Estimates, from a fitted model

ML-estimated band gap [eV]:
Y8Si3H15BrO25 = 6.33
Fe2Bi2O5 (space group P-1) = 1.71
Bi3Se2BrO11 = 3.42
In5Ag2Sb9S22 = 1.69
Mg2CuO3 = 1.72
Ti0.88Ge0.12O2 = 3.20
NdBr3O9 (space group P63) = 5.01
Al0.15Ga1.85O3 = 5.08
Zn2Si = 0.90
CsSn0.29Pb0.71I3 = 1.43
Zn0.95Cd0.05P = 1.29
Ba2InS5Y (space group Cmc21) = 2.97
Ho2Hf0.03Zr0.97S5 = 1.53
Nd3TaS7 = 1.53
BiCu0.74Mn6.26O12 = 1.16
Be2SiGeAs4 = 1.46
LiCoNbO4 = 2.61
CoI3 = 1.85
Er0.4Bi1.6O3 = 2.71
MnCuSeF = 2.23
Cu0.2Sr0.8TiO3 = 2.42
KBiI4O12 = 3.53
I13RbSn3 = 1.96
CdAsAgS4 = 2.16